# ML estimates (not simulated directly)

| formula | symmetry | theory | bulk elastic modulus [GPa] |
|---|---|---|---|
| Ag16PtIn15S24Se8 | P1 | ML-r²SCAN+rVV10 | 56 |
| Sr3Si8P14 | P21/c | ML-r²SCAN+rVV10 | 58 |